Neural-network predictions for real and hypothetical materials.

ML-r²SCAN run on Ba4Zr (110) surface [Im-3m, #229] finished: E_ads of H2O (r2SCAN) = -0.74 eV
ML-r2SCAN+rVV10 run on SnCd2Se4 [P1, #1] finished: formation enthalpy = -0.58 eV/atom
ML-r²SCAN run on Ta2YC3 [Immm, #71] finished: bulk modulus = 249 GPa
ML-r²SCAN run on Er3Al6In3Ru5Au6 [Fm-3m] finished: formation enthalpy = -0.61 eV/atom
ML-r2SCAN+U+rVV10 run on MoK3Br6 [P21/c, #14] finished: formation enthalpy = -1.55 eV/atom
ML-r2SCAN with HSE06 band edges run on film of Ta3Sn on AlGaN2(10-10) (remark: this method failed a lab check) finished: φBn = 1.70 eV
ML-r2SCAN+rVV10 run on a-Si0.59Zn0.41O1.59 (remark: a learned potential made the glass) finished: formation energy = -2.51 eV/atom
ML-r2SCAN+rVV10 with HSE06 band edges run on I-42m Cu2CdSnTe4(001) on Pm-3m CsPbF3(100), fit 3 finished: valence-band offset (Cu2CdSnTe4 minus CsPbF3) = 0.60 eV
ML-r²SCAN run on crystalline Zr3AlC4/HfO2 gate stack, with 4.5 interfacial O atoms per nm² (remark: a learned potential made the glass) finished: unrelaxed interfacial separation energy per unit area = 3.39 J/m²
ML-r²SCAN run on Ga8Bi2Zn [P4/mmm, #123] finished: formation enthalpy = 0.16 eV/atom
ML-HSE run on AgCd2InSe4 [I-42m], Mg on In's site (remark: further charges may be stable) finished: acceptor level (0/−1) above Ev = 0.04 eV
ML-r2SCAN+rVV10 run on LuPd(110)/CdTe(110) stack (remark: this method failed a lab check) finished: ideal work of separation = 1.36 J/m²
ML-r²SCAN run on Rh6Fe2GaTaCa [P-1, #2] finished: formation enthalpy = -0.45 eV/atom
ML-HSE run on K2H7As3O9 [P-1], (001) surface, from the bulk band edges finished: valence band maximum below the vacuum level = 7.29 eV
ML-r2SCAN+rVV10 run on NiO(100)/SnO2(110) stack (remark: this method failed a lab check) finished: ideal work of separation = 1.23 J/m²
ML-r²SCAN run on ZnAgH4 (001) surface [Immm, #71] finished: work function Φ = 4.61 eV
ML-HSE06+SOC run on Si/Si1−xGex (x = 0.90625) heterostructure, strained to GaAs (110) (remark: this method failed a lab check) finished: valence-band offset (Si minus Si0.09375Ge0.90625) = -0.54 eV
ML-r²SCAN run on ScIr2 on Si(111) finished: interfacial energy per unit area (γ_int) = -0.55 J/m²
ML-HSE run on TbBa2SbO6 [Fm-3m, #225] (remark: 4f levels left out) finished: predicted band-gap energy = 5.76 eV
ML-BEEF-vdW, on RPBE's structures run on vanadium monoboride (112) surface [I41/amd, #141] finished: adsorption energy ΔE_N calculated with the BEEF-vdW functional = -1.45 eV
ML-r2SCAN+rVV10 run on a-Nb0.41N0.39Si0.2 (density 3.256 g/cm³) (remark: a learned potential made the glass) finished: Young's modulus = 338 GPa
ML-r²SCAN run on octalithium stannate (0001) surface [R-3, #148] finished: γ_surf = 0.60 J/m²
ML-r²SCAN run on Sn4Ga3AuSr2 [P-4m2, #115] finished: plasma energy ħω_p = 5.04 eV
ML-r²SCAN run on Cs6HfGePt3W [F-43m, #216] finished: electron band mass = 0.95 mₑ